Estimated by a model fitted to DFT

When a film of Co(0001) on Nb-ended 211 MAX-type Nb2AlC(0001) is calculated with ML-r2SCAN+rVV10 (remark: this method has passed no lab check, and failed one on pairs that react), the work of separation is 5.21 J/m^2.
When a film of SrPd2(111) on HfIr3(100) is calculated with ML-r2SCAN+rVV10, the work of separation is 2.99 J/m^2.
When P4/mmm TiAlN2(001) [rock salt (100)] on F-43m AlP(110) is calculated with ML-r2SCAN+rVV10 (remark: this method failed a lab check: work of separation), the work of separation is 1.13 J/m^2.
When a film of CdP2(100) on La3TaO7(100) is calculated with ML-r2SCAN+rVV10, the work of separation is 0.86 J/m^2.
We ran ML-r2SCAN+rVV10 on a film of Nb3Te(110) on Sr2SnS4(100) (remark: this method failed a lab check: work of separation) and found that its work of separation is 2.28 J/m^2.
When a film of Cu3Al(100) on Nb5N6(10-12) is calculated with ML-r2SCAN+rVV10, the work of separation is 2.06 J/m^2.
We ran ML-r2SCAN+rVV10 on a film of Hf3AlN(001) on SrS(100) (remark: this method failed a lab check: work of separation) and found that its work of separation is 1.03 J/m^2.
We ran ML-r2SCAN+rVV10 on a film of cubic La(111) on VP(10-10) and found that its work of separation is 2.76 J/m^2.
When a film of NbIr(110) on MoN(10-10) is calculated with ML-r2SCAN+rVV10, the work of separation is 4.97 J/m^2.
We ran ML-r2SCAN+rVV10 on P63/mmc Tm(10-11) on P63/mmc Os(0001) and found that its work of separation is 4.23 J/m^2.
We ran ML-r2SCAN+rVV10 on a film of Na(111) on Ru5Si3(100) and found that its work of separation is 1.68 J/m^2.
When a film of SrF2(111) on Th2N2Te(101) is calculated with ML-r2SCAN+rVV10, the work of separation is 0.54 J/m^2.
We ran ML-r2SCAN+rVV10 on a film of LaRh(010) on InGaZnO4(11-20) (remark: this method failed a lab check: work of separation) and found that its work of separation is 2.66 J/m^2.
We ran ML-r2SCAN+rVV10 on a film of Mg(0001) on ζ-Fe2N-type V2C(110) (remark: this method has passed no lab check, and failed one on pairs that react) and found that its work of separation is 2.41 J/m^2.
When a film of Ti3AlC2(0001) on NdSe(100) is calculated with ML-r2SCAN+rVV10, the work of separation is 2.09 J/m^2.
When Ca(001) on Nb2O5(100) (B-type pentoxide structure) is calculated with ML-r2SCAN+rVV10 (remark: this method failed a lab check: a work of adhesion's change between two substrates), the work of separation is 2.65 J/m^2.
We ran ML-r2SCAN+rVV10 on a film of YbIn(111) on CdTe(100) (remark: this method failed a lab check: work of separation) and found that its work of separation is 1.21 J/m^2.
When a film of ZrB12(100) on HfB12(100) is calculated with ML-r2SCAN+rVV10, the work of separation is 5.72 J/m^2.
We ran ML-r2SCAN+rVV10 on a film of InBi(102) on Pt3Si(11-1) and found that its work of separation is 1.89 J/m^2.
We ran ML-r2SCAN+rVV10 on a film of Au(110) on PdTe2(0001) and found that its work of separation is 1.42 J/m^2.
We ran ML-r2SCAN+rVV10 on a film of BaAg2(011) on HfIr3(111) and found that its work of separation is 2.17 J/m^2.
We ran ML-r2SCAN+rVV10 on a film of Nb5Se4(100) on HfIr3(110) and found that its work of separation is 2.79 J/m^2.
We ran ML-r2SCAN+rVV10 on P6222 NbSi2(10-11) on P-3m1 HfTe2(0001) and found that its work of separation is 0.73 J/m^2.
When a film of TiTc(110) on CdGeAs2(101) is calculated with ML-r2SCAN+rVV10 (remark: this method failed a lab check: work of separation), the work of separation is 2.62 J/m^2.
We ran ML-r2SCAN+rVV10 on a film of cubic CuI(100) on BaO2(001) and found that its work of separation is 0.37 J/m^2.
We ran ML-r2SCAN+rVV10 on a film of Y3Ge4(001) on Rb2Te(111) (remark: this method failed a lab check: work of separation) and found that its work of separation is 0.62 J/m^2.
When a film of SrRuO3(100) on NiSi2(110) is calculated with ML-r2SCAN+rVV10, the work of separation is 2.44 J/m^2.
When P6/mmm AlB2(10-12) on Fm-3m Ag(110) is calculated with ML-r2SCAN+rVV10, the work of separation is 1.98 J/m^2.
When a film of LaSb(100) on AlB2-type YSi2(10-10) is calculated with ML-r2SCAN+rVV10, the work of separation is 1.06 J/m^2.
When a film of PdGe(111) on GaSe(0001) (P6_3/mmc) is calculated with ML-r2SCAN+rVV10 (remark: this method failed a lab check: work of separation), the work of separation is 0.65 J/m^2.
We ran ML-r2SCAN+rVV10 on a film of Ta(100) on TiSe(10-10) and found that its work of separation is 2.81 J/m^2.
When a film of Pt2Si(112) on PdTe(10-10) is calculated with ML-r2SCAN+rVV10, the work of separation is 1.93 J/m^2.